Estimated by a model fitted to DFT

## P-3m1 Ta2C(0001) on Pnma GdScO3(100)
ML-predicted r2SCAN+rVV10 results
remark: this method failed a lab check: work of separation
work of separation: 2.5 J/m²